Rough figures, taken from calculations and perturbed at random

At the approximate DFT-HSE06 level, F on O's site next to Y on Hf's site in HfO2 (space group Pca21) shows a transition level ε(0/2-) measured from the VBM of 5.7 eV.